{"formula": "monoclinic Ga₄Pt₂Sr₃", "sg": "C2/m", "xc": "ML-r²SCAN", "interband ε2 (1.5 eV)": 18.1}
{"formula": "tetragonal Ga₄In₃Ta", "sg": "I4/mmm", "xc": "ML-r²SCAN", "interband ε2 (1.5 eV)": 47.2}
{"formula": "tetragonal CoNbZr₂", "sg": "P4/mmm", "xc": "ML-r²SCAN", "interband ε2 (1.5 eV)": 29.0}
{"formula": "hexagonal CoGaNb", "sg": "P6₃/mmc", "xc": "ML-r²SCAN", "interband ε2 (1.5 eV)": 34.7}
{"formula": "orthorhombic Cu₃Fe₂La₃Ni₃P₄Ti", "sg": "Pmmm", "xc": "ML-r²SCAN", "interband ε2 (1.5 eV)": 23.7}
{"formula": "Y3CoO", "sg": "Cmcm", "xc": "ML-r²SCAN", "interband ε2 (1.5 eV)": 20.0}
{"formula": "trigonal Al₆V₅", "sg": "P-31c", "xc": "ML-r²SCAN", "interband ε2 (1.5 eV)": 26.7}
{"formula": "monoclinic Ga₄Sc₃Sn₂", "sg": "C2/m", "xc": "ML-r²SCAN", "interband ε2 (1.5 eV)": 32.1}
{"formula": "Sc4Ni2TiIn", "sg": "R-3m", "xc": "ML-r²SCAN", "interband ε2 (1.5 eV)": 16.7}
{"formula": "tetragonal Ca₂Co₃Rh₃ScSi₆", "sg": "P-4m2", "xc": "ML-r²SCAN", "interband ε2 (1.5 eV)": 19.6}
{"formula": "MgAu4In2Al", "sg": "R-3m", "xc": "ML-r²SCAN", "interband ε2 (1.5 eV)": 35.0}
{"formula": "orthorhombic Co₄Ge₈La₃Ta", "sg": "Cmce", "xc": "ML-r²SCAN", "interband ε2 (1.5 eV)": 21.1}